Rough figures, taken from calculations and perturbed at random

- h-BN (P63/mmc), C on N's site next to O on N's site: approximate HSE06 hybrid DFT transition level above valence band (+1/0) 1.11 eV